Compound & Space group & Theory & Im ε$_{inter}$ at ħω = 1 eV \\
\hline
SmO & R$\bar{3}$m & ML-r²SCAN & 19 \\